ML-r²SCAN gives monoclinic SrCa3SbPd2 [P21/m] a G of 19.3 GPa. ML-r²SCAN gives tetragonal Zr4Al10CoPd4Ru [I-42m] a G of 75 GPa. ML-r²SCAN gives LaHfFe2Ni2Ge4 [P-43m] a G of 55 GPa. ML-r²SCAN gives tetragonal UTc2Pd [P4/mmm] a G of 68 GPa. ML-r²SCAN gives cubic PtRh5Se8 [F-43m] a G of 24.1 GPa. ML-GGA-PBEsol gives cubic Mg2Ir6B [Fm-3m] a G of 113 GPa. ML-r2SCAN+rVV10 predicts that tetragonal Sr2SbAs2 [P4/mbm] has a G of 24.1 GPa. ML-r2SCAN+rVV10 gives orthorhombic Ca2Hg3Te5 [Imma] a G of 13.0 GPa. ML-r²SCAN predicts that tetragonal SrAgSeF [P4/nmm] has a G of 28.7 GPa. ML-r²SCAN predicts that Gd2SbO2 [I4/mmm] has a G of 35.6 GPa. ML-r²SCAN predicts that monoclinic Zr8ON2 [C2/m] has a G of 73 GPa. ML-r²SCAN predicts that cubic MgZrNiRh [F-43m] has a G of 38.8 GPa.